Estimated by a model fitted to DFT

[estimated r2SCAN+rVV10] R-3m LiPb(10-11) on P63/mmc Mo2GaC(0001): interface separation energy = 2.8 J/m2
[estimated r2SCAN+rVV10] PdGa (100)/MgNb2O6 (010) interface (remark: this method failed a lab check: work of separation): interface separation energy = 1.08 J/m2